Rough figures, taken from calculations and perturbed at random

At the approximate HSE06 level, one Ga atom in place of a host Al atom with La at a site normally held by Al as its nearest neighbour in α-Al2O3 shows a charge-conserving binding energy for Ga_Al(0) + La_Al(+2) → Ga_Al–La_Al(+2) of 0.26 eV.

According to approximate HSE06, a N atom occupying an O site beside Lu substituting for Hf in baddeleyite-type HfO2 (remark: the host may rearrange around Lu_Hf–N_O(+5); Lu_Hf–N_O(+5) may not be converged; the host may rearrange around Lu_Hf–N_O(+4)) has a transition level above valence band (+5/+4) of 0.27 eV.